Approximate values from a learned model for materials that may not exist.

Calculations on a cubic GaN(100)/orthorhombic GeSe(001) stack, fit 2 with ML-r2SCAN+rVV10 with HSE06 band edges yield a valence band offset ΔEv (positive if lower in GeSe) of -1.68 eV. Calculations on VO2F·H2O [P1, No. 1] with ML-r2SCAN+rVV10 yield a bulk modulus of 37.7 GPa. With ML-r2SCAN with HSE06 band edges, we obtain for the Cl_O defect in calcium tantalum oxide (Ca2Ta2O7) [C2/m, No. 12] (at the defect's most favorable μ limit) (remark: further charges may be stable) a ΔHf (EF = E_VBM + Eg/2) of 0.66 eV. Calculations on amorphous Al81Si11Zr8 oxynitride with 50% N with ML-r2SCAN+rVV10 (remark: a learned potential made the glass) yield a density ρ of 3.36 g/cm^3. Calculations on Ga3ScSbAs3O12 [C2/m, No. 12] with ML-DFT-HSE06 (remark: without LO-TO splitting) yield a highest-frequency Γ mode without LO–TO splitting of 898 1/cm. With ML-r2SCAN+U, we obtain for NiRa2Si2O7 [C2/c, No. 15] (remark: without LO-TO splitting) a highest-frequency Γ mode without LO–TO splitting of 1008 1/cm. With ML-DFT-HSE06, we obtain for a (0001) slab of sodium gallium sulfide (NaGaS2) [R-3c, No. 167] (from the bulk band edges) a valence band maximum below the vacuum level of 5.29 eV. With ML-r2SCAN+U, we obtain for CuGeF6 [P-1, No. 2] a modulus of elasticity in shear of 29.5 GPa. With ML-DFT-HSE06, we obtain for the B_Si defect in CdCu2SiTe4 [I-42m, No. 121] (remark: further charges may be stable) an E(-/0) - E_VBM of 0.04 eV. Calculations on BaSr4Ge6Au10 [P4mm] with ML-r2SCAN+rVV10 yield a modulus of elasticity in shear of 25.9 GPa. Calculations on Ni on Ge's site in Bi4Ge3O12 [I-43d] with ML-r2SCAN with HSE06 band edges (remark: further charges may be stable) yield an E(0/+) - E_VBM of 0.70 eV. Calculations on high-temperature monoclinic BiPO4 with ML-r2SCAN+rVV10 (remark: without LO-TO splitting) yield a highest-frequency Γ mode without LO–TO splitting of 1088 1/cm. Calculations on Cu2P4O11 [C2/c] with ML-DFT-HSE06 yield a high-frequency dielectric constant ε∞ of 2.62. With ML-DFT-r2SCAN, we obtain for Hf3Sr/a-HfO2 (remark: a learned potential made the glass) an unrelaxed work of adhesion of 2.77 J/m2. Calculations on a single iridium impurity atom in Nb [Im-3m, No. 229] with ML-DFT-r2SCAN yield a solution energy E_sol (elemental solute reference) of -1.84 eV. Calculations on a (121) slab of niobium tungsten oxide (Nb20WO53) [P4/m, No. 83] (from the bulk band edges) with ML-DFT-HSE06 yield a valence band maximum below the vacuum level of 8.08 eV. With ML-HSE06 + SOC, we obtain for the junction between InGaAs (87.5% In) and AlAs grown on InAs(001) (remark: this method failed a lab check) a valence band offset ΔEv (positive if lower in AlAs) of 0.22 eV. Calculations on Sn2MnBr2Cl6 [P-3, No. 147] with ML-r2SCAN+rVV10 yield a formation energy of -1.18 eV per atom. Calculations on the Sc-Al-Ga-Pd compound Sc2Al2Ga6Pd [P2/c, No. 13] with ML-DFT-r2SCAN yield a modulus of elasticity in shear of 48.9 GPa. With ML-r2SCAN with hybrid band edges, we obtain for amorphous Hf0.7Zr0.3O1.45N0.36 on 4H-SiC (remark: a learned potential made the glass; this method failed a lab check) a conduction band offset ΔEc (positive if lower in 4H-SiC) of 0.18 eV. Calculations on Heusler SnCrRu2 with ML-DFT-PBEsol yield a room-temperature resistivity of 59 μΩ·cm. With ML-DD-RSH-CAM, we obtain for the H_i defect in RhSbAs [P21/c, No. 14] (remark: further charges may be stable) an E(0/+) - E_VBM of 0.41 eV. Calculations on amorphous Al0.55La0.24Si0.21O1.605 with ML-r2SCAN+rVV10 (remark: a learned potential made the glass) yield a Young modulus of 98 GPa. Calculations on Sc3P2Au [P-3m1] with ML-DFT-r2SCAN yield a bulk modulus of 102 GPa. With ML-DFT-r2SCAN, we obtain for Y2O2(SO4) [C2/c] a hole mass of 2.80 m_0. Calculations on the V_As defect in potassium arsenide (KAs2) [P43212, No. 96] with ML-DFT-HSE06 (remark: further charges may be stable) yield an E(0/+) - E_VBM of 0.62 eV. Calculations on the V_O× defect in radium tin oxide (RaSn2O5) [P-1, No. 2] (oxygen chemical potential at its upper limit) with ML-DFT-r2SCAN yield an energy of formation of 3.46 eV. Calculations on a (331) slab of Ta-Mn-Fe-Rh compound Ta2MnFe3Rh3 [Fd-3m, No. 227] with ML-DFT-r2SCAN yield an E_vac − EF of 4.29 eV. Calculations on β-Al0.5In0.5GaO3/β-Al1.25Ga0.75O3 on β-Al1.25In0.5Ga0.25O3(−201) with an ML model of a dielectric-dependent hybrid + SOC (remark: this method failed a lab check) yield a conduction band offset ΔEc (positive if lower in β-Al0.5In0.5GaO3) of 0.84 eV. Calculations on TcSbO2F8 [P-1] with ML-r2SCAN+rVV10 yield a predicted energy band gap of 2.91 eV. Calculations on the V_F defect in francium sodium aluminum fluoride (Fr2NaAl3F12) [R-3m, No. 166] with ML-r2SCAN with HSE06 band edges (remark: further charges may be stable) yield an E(0/+) - E_VBM of 7.41 eV. With ML-r2SCAN+rVV10, we obtain for potassium silver uranium selenide (KAgUSe3) [Cmcm, No. 63] (at a temperature of 300 K) a lattice thermal conductivity κ_pure of isotopically pure material of 1.50 W m-1 K-1.